Compound, Space group, Theory, Remark, Estimated E_g [eV]
Ho3NbO4Cl6, P63/m, ML-DFT-HSE06, 4f levels left out, 4.21